crystal  method  remark  ideal work of separation [J m-2]
film of Ca<sub>2</sub>Si (001) on cubic C (111)  ML-r2SCAN+rVV10  this method failed a lab check  3.5